{"compound": "amorphous W79Ti16Cu5 oxide", "method": "ML-r2SCAN+rVV10", "remark": "a learned potential made the glass", "formation energy per atom [eV atom⁻¹]": -2.3}